Surrogate-model predictions

| Formula | Functional | Remark | Ideal work of separation [J/m2] |
|---|---|---|---|
| Bi (0001) on Al₂O₃ (011̄2) (corundum structure) | surrogate r2SCAN+rVV10 | this method failed a lab check: a work of adhesion's change between two substrates | 0.36 |
| LaPb₃ (110)/La₂O₂Te (101) interface | surrogate r2SCAN+rVV10 | this method failed a lab check: work of separation | 0.97 |
| R-3m Ti8C5(01-12) on Fm-3m SnF3(100) | surrogate r2SCAN+rVV10 | this method failed a lab check: work of separation | 3.12 |
| Rh₂O₃ (100)/CdO (100) interface | surrogate r2SCAN+rVV10 | - | 1.68 |
| Nb₄N₅ (001)/YB₂ (101̄1) interface | surrogate r2SCAN+rVV10 | - | 2.6 |
| TaN (112̄0) [P6̄2m]/Cu₂HgSiTe₄ (001) interface | surrogate r2SCAN+rVV10 | this method failed a lab check: work of separation | 0.8 |
| ZrTe (101̄0)/TiAl (001) interface | surrogate r2SCAN+rVV10 | - | 2.31 |
| Nb₂B₃ (111)/MgPd (111) interface | surrogate r2SCAN+rVV10 | - | 2.89 |
| P6/mmm YSi2(10-10) on I4/mcm Cr5B3(001) | surrogate r2SCAN+rVV10 | - | 4.29 |
| Gd₂BiO₂ (001)/La₂BiO₂ (103) interface | surrogate r2SCAN+rVV10 | - | 1.66 |
| I4/mcm W5Si3(110) on Pm-3m ScPt(110) | surrogate r2SCAN+rVV10 | - | 3.36 |
| R-3m NaN3(01-12) on I41/a BaWO4(101) | surrogate r2SCAN+rVV10 | - | 0.34 |
| Fe (110)/LaSeF (0001) interface | surrogate r2SCAN+rVV10 | this method failed a lab check: work of separation | 0.97 |
| Be (0001)/cubic CdSe (111)A interface | surrogate r2SCAN+rVV10 | this method failed a lab check: work of separation | 0.78 |
| MoGe₂ (100)/HfGeO₄ (001) interface | surrogate r2SCAN+rVV10 | this method failed a lab check: work of separation | 0.66 |
| RbCl (100)/ScNiSb (110) interface | surrogate r2SCAN+rVV10 | - | 0.49 |
| NdTe (100)/CaTi₂O₄ (001) interface | surrogate r2SCAN+rVV10 | - | 1.15 |
| CaAg (010)/TbMg (110) interface | surrogate r2SCAN+rVV10 | - | 1.1 |
| AgAlS₂ (101)/BaZrO₃ (100) interface | surrogate r2SCAN+rVV10 | - | 1.38 |
| PtGe₂ (101)/Ta (110) interface | surrogate r2SCAN+rVV10 | - | 3.8 |
| CuAu (110)/Mo₃Ga (111) interface | surrogate r2SCAN+rVV10 | - | 3.59 |
| P42/n Hf3Ge(110) on Pm-3m ZrIr3(110) | surrogate r2SCAN+rVV10 | - | 6.55 |
| Rh (110)/Xe (111) interface | surrogate r2SCAN+rVV10 | this method failed a lab check: work of separation | 0.36 |
| Y₂C₃ (110)/IrAs₃ (110) interface | surrogate r2SCAN+rVV10 | this method failed a lab check: work of separation | 3.12 |
| NbAs (001)/TaN (112̄0) [P6̄m2] interface | surrogate r2SCAN+rVV10 | - | 4.11 |
| P43212 ZnP2(001) on P42/nmc HfO2(100) | surrogate r2SCAN+rVV10 | - | 0.74 |
| CoGe (001)/Ta₃AlC₂ (0001) interface | surrogate r2SCAN+rVV10 | - | 4.41 |
| ZrH₂ (101)/ZnO (112̄0) interface | surrogate r2SCAN+rVV10 | this method failed a lab check: work of separation | 1.66 |
| Nb (110) on GaN (112̄0) (wurtzite structure) | surrogate r2SCAN+rVV10 | this method failed its lab check | 3.01 |
| Cu (100)/MnAl (001) interface | surrogate r2SCAN+rVV10 | - | 3.16 |
| Hf (101̄1)/KLaO₂ (0001) interface | surrogate r2SCAN+rVV10 | this method failed a lab check: work of separation | 0.35 |
| Rh (111)/In (101) interface | surrogate r2SCAN+rVV10 | - | 3.31 |